Rough figures, taken from calculations and perturbed at random

F on O's site next to P on Si's site in α-quartz SiO2 was studied in approximate HSE06, where its thermodynamic 0/-2 level above the valence band equals 7.25 eV.
S on N's site next to Sn on Ga's site in wurtzite GaN [P63mc] was studied in approximate HSE06, where its binding energy (positive if they attract) (Fermi level at the conduction band's bottom) equals -1.06 eV.
Substitutional Fe on the Ga site and one S atom in place of a host O atom side by side in monoclinic Ga2O3 was studied in approximate HSE06 (remark: Fe_Ga–S_O(+6) may not be converged; the host may rearrange around Fe_Ga–S_O(+6); S_O(+4) may not be converged; the host may rearrange around S_O(+4)), where its defect-pair binding energy for Fe_Ga(+1) + S_O(+4) + h⁺ → Fe_Ga–S_O(+6) equals 0.17 eV.
Within approximate HSE06, the nearest-neighbour pair of Ti on the Al sublattice and Ga on the Al sublattice in α-Al2O3 is found to have a position of the 0/-1 level above the VBM of 5.95 eV.
Substitutional Mg on the B site as a nearest neighbour of one Mg atom in place of a host B atom in cubic BN was studied in approximate HSE06, where its E(-1/-2) − E_VBM equals 2.14 eV.
Within approximate HSE06, the V_O defect directly beside substitutional Hf on the La site in hexagonal La2O3 is found to have a +2/+1 thermodynamic level below the CBM of 0.97 eV.
Vacancy-mediated S_O (V_O partner), q = +2 in wurtzite BeO was studied in approximate r2SCAN, where its migration barrier (within the (0 0 1) plane) equals 3.05 eV.
S on O's site next to Y on Hf's site in m-HfO2 was studied in approximate HSE06 (remark: the host may rearrange around S_O–Y_Hf(+5); S_O–Y_Hf(+5) may not be converged; a level of S_O–Y_Hf may be missing), where its transition level for +5/+3 relative to the VBM equals 1.11 eV.
In in place of one Cd atom next to a vacant Te site in zinc-blende CdTe was studied in approximate HSE06, where its binding energy at E_F = mid-gap equals 0.15 eV.
Within approximate HSE06, the O-on-F substitution in the first coordination shell of a vacancy on the Ca sublattice in fluorite CaF2 (remark: O_F–v_Ca(+1) can rearrange into a lower defect; the host may rearrange around O_F–v_Ca(+1); the host may rearrange around O_F–v_Ca(-1); O_F–v_Ca can rearrange into a lower defect) is found to have a E(+1/-1) − E_VBM of 1.94 eV.
A nearest-neighbor pair of Se replacing a Si atom and an As_Si substitution in silicon was studied in approximate HSE06 (remark: at or just beyond a band edge in HSE06), where its ε(+2/+1) above the valence band maximum equals -0.17 eV.
The C_O-C_O pair in bixbyite In2O3 [Ia-3] was studied in approximate HSE06 (remark: C_O–C_O(+8) is lower with its parts further apart; C_O–C_O(+8) may not be converged; C_O–C_O(+6) may not be converged; a level of C_O–C_O may be missing), where its location of ε(+8/+6) above the valence band edge equals 0.59 eV.
A single N atom replacing O and a single Al atom replacing Si side by side in ZrSiO4 [I41/amd] was studied in approximate HSE06 (remark: Al_Si–N_O(+4) has rearranged away from the named sites; N_O(+5) can rearrange into a lower defect; N_O(+5) may not be converged; the host may rearrange around N_O(+5)), where its binding energy of the pair in charge state +4 equals 4.47 eV.
Within approximate HSE06, As in place of one Si atom next to P replacing a Ge atom in SiGe, ordered as zinc blende (the real alloy is random) (remark: As_Si–P_Ge can rearrange into a lower defect) is found to have a binding energy of the 0 complex of 0.44 eV.
Interstitial Si atoms [0] in ZnS [F-43m] (zinc-blende) was studied in approximate r2SCAN (remark: At the highest saddle the closed shell isn't the lowest electronic state), where its migration barrier (in all three dimensions) equals 0.57 eV.
Cd at a site normally held by In and a vacancy on the P sublattice on neighbouring sites in zinc-blende InP [F-43m] was studied in approximate HSE06, where its pair binding energy at total charge 0 equals 0.75 eV.
A single Sc atom replacing Hf next to Y on the Hf sublattice in HfZrO4 [Pc] (an ordered alloy) was studied in approximate HSE06 (remark: the host may rearrange around Sc_Hf–Y_Hf(+2); the host may rearrange around Sc_Hf(+1); the host may rearrange around Y_Hf(+1)), where its pair binding energy for a Fermi level at the host's own trapped hole's level equals 0.7 eV.
Within approximate HSE06, the nearest-neighbour pair of C substituting for S and one Ta atom in place of a host W atom in 2H-WS2 [P63/mmc] is found to have a Fermi-level-dependent binding energy at the conduction band's bottom of -0.46 eV.
B substituting for Si paired with C at a Si site in 4H-SiC [P63mc] was studied in approximate HSE06, where its binding energy when E_F lies at the valence band's top equals 0.94 eV.
Within approximate HSE06, N on C's site next to a vacancy of C in diamond (C) is found to have a binding energy (positive if they attract) (between neutral defects) of 4.52 eV.
Within approximate HSE06, the V_Zn-V_Zn pair in InGaZnO4 [P2/m] (an ordered alloy) (remark: v_Zn–v_Zn can rearrange into a lower defect) is found to have a ε(-1/-3) − E_V of 1.99 eV.
Si on Sc's site next to a vacancy of Sc in bixbyite Sc2O3 was studied in approximate HSE06 (remark: the host may rearrange around Si_Sc–v_Sc(+2); the host may rearrange around v_Sc(+1)), where its binding energy associated with Si_Sc(+1) + v_Sc(+1) → Si_Sc–v_Sc(+2) equals 0.82 eV.
Within approximate HSE06, substitutional Be on the Al sublattice paired with a Be_Al substitution in w-AlN is found to have a binding energy (attraction positive) for Be_Al(-1) + Be_Al(0) → Be_Al–Be_Al(-1) of 0.13 eV.
Al on Ge's site next to F on O's site in quartz-type GeO2 was studied in approximate HSE06, where its pair binding energy (Al_Ge(-1) + F_O(+1) → Al_Ge–F_O(0)) equals 1.65 eV.
In on Ga's site next to Te on As's site in zinc-blende GaAs was studied in approximate HSE06, where its charge-conserving binding energy for In_Ga(0) + Te_As(+1) → In_Ga–Te_As(+1) equals 0.12 eV.
O in interstitial configuration in Cu (fcc) was studied in approximate r2SCAN, where its migration barrier (in all three dimensions) equals 0.13 eV.
Cl in interstitial configuration [+1] in ZnSe [F-43m] (zinc-blende) was studied in approximate r2SCAN, where its migration barrier (in all three dimensions) equals 0.62 eV.
Within approximate HSE06, As on Ge's site next to C on Ge's site in germanium is found to have a ε(0/-1) − E_V of 0.58 eV.
Within approximate HSE06, a nearest-neighbor pair of a F atom at an interstitial site and a N atom occupying an O site in monoclinic ZrO2 [P21/c] (remark: N_O–F_i(+3) can rearrange into a lower defect; the host may rearrange around N_O–F_i(+3); N_O–F_i(0) can rearrange into a lower defect; N_O–F_i can rearrange into a lower defect) is found to have a +3/0 charge-state transition energy above the VBM of 1.73 eV.
Sr replacing a La atom beside Ca substituting for La in rhombohedral LaAlO3 [R-3c] was studied in approximate HSE06, where its binding energy of the -2 complex equals 0.05 eV.
A complex of B at a Si site and C in place of one N atom in β-Si3N4 was studied in approximate HSE06, where its energy released by the reaction B_Si(0) + C_N(+1) + h⁺ → B_Si–C_N(+2) equals 1.85 eV.
Within approximate HSE06, the Zn vacancy immediately neighbouring an empty Zn lattice site in ZnTe [F-43m] (remark: v_Zn–v_Zn can rearrange into a lower defect) is found to have a stabilization energy of the pair in v_Zn(-1) + v_Zn(-1) → v_Zn–v_Zn(-2) of 0.18 eV.